Estimates from a network trained on simulations.

[ML-HSE06 + spin-orbit coupling] SrBiSbAu2S5 (Pnna): me* (DOS) = 0.5 m_0
[ML-r2SCAN+U+rVV10] Cu₅PdGe₅O₁₄(CO₄) (P1): me* (DOS) = 8 m_0
[ML-r²SCAN] ZnNbF₆ (P312): me* (DOS) = 17 m_0
[ML-r2SCAN+rVV10] PbBr₃ (C2/m): me* (DOS) = 4 m_0